amorphous GeSiSe (atomic ratio Ge:Si:Se = 29:4:67) | ML-r2SCAN+D3 (remark: a learned potential made the glass) | predicted bandgap energy with band tails omitted 1.70 eV
amorphous GaSiSe (atomic ratio Ga:Si:Se = 19:11:70) | ML-r2SCAN+D3 (remark: a learned potential made the glass) | predicted bandgap energy with band tails omitted 1.63 eV
amorphous GaSe (atomic ratio Ga:Se = 56:44) | ML-r2SCAN+D3 (remark: a learned potential made the glass) | predicted bandgap energy with band tails omitted 1.82 eV
amorphous Ge–Sr–O (26.7 at.% Ge, 9.9 at.% Sr and 63.4 at.% O) | ML-r2SCAN (remark: a learned potential made the glass) | predicted Eg (with band tails) 3.52 eV
amorphous Si–Ti–Al–O (29.2 at.% Si, 2.7 at.% Ti, 1.7 at.% Al and 66.4 at.% O) | ML-HSE06 (remark: a learned potential made the glass) | predicted Eg (with band tails) 5.13 eV
amorphous GaGeTeSe (atomic ratio Ga:Ge:Te:Se = 12:37:26:25) | ML-HSE06 (remark: a learned potential made the glass) | predicted bandgap energy with band tails omitted 1.58 eV
amorphous S65Sr35 oxide | ML-HSE06 (remark: a learned potential made the glass) | predicted Eg (with band tails) 5.40 eV
amorphous SbTeS (atomic ratio Sb:Te:S = 12:39:49) | ML-r2SCAN+D3 (remark: a learned potential made the glass) | predicted bandgap energy with band tails omitted 1.02 eV
amorphous Si–La–Al–O (18.2 at.% Si, 16.7 at.% La, 1.5 at.% Al and 63.6 at.% O) | ML-r2SCAN (remark: a learned potential made the glass) | predicted Eg (with band tails) 4.55 eV
amorphous SiS (atomic ratio Si:S = 28:72) | ML-HSE06 (remark: a learned potential made the glass) | predicted bandgap energy with band tails omitted 3.84 eV
amorphous As42S5Se53 | ML-HSE06 (remark: a learned potential made the glass) | predicted bandgap energy with band tails omitted 2.21 eV
amorphous Si–Al–Ti–O (30.6 at.% Si, 1.7 at.% Al, 1.3 at.% Ti and 66.4 at.% O) | ML-HSE06 (remark: a learned potential made the glass) | predicted Eg (with band tails) 5.35 eV
amorphous Al–Si–Mg–O (20.3 at.% Al, 13.4 at.% Si, 4.6 at.% Mg and 61.8 at.% O) | ML-HSE06 (remark: a learned potential made the glass) | predicted Eg (with band tails) 5.42 eV
amorphous Si–Al–Nb–O–N (26.7 at.% Si, 8.8 at.% Al, 2.7 at.% Nb, 39 at.% O and 22.9 at.% N) | ML-HSE06 (remark: a learned potential made the glass) | predicted Eg (with band tails) 3.44 eV
amorphous SiAsS (atomic ratio Si:As:S = 24:18:58) | ML-HSE06 (remark: a learned potential made the glass) | predicted bandgap energy with band tails omitted 3.20 eV
amorphous Si–La–Al–Ti–O–N (15 at.% Si, 13.5 at.% La, 7.3 at.% Al, 2.7 at.% Ti, 51.7 at.% O and 9.9 at.% N) | ML-HSE06 (remark: a learned potential made the glass) | predicted Eg (with band tails) 4.10 eV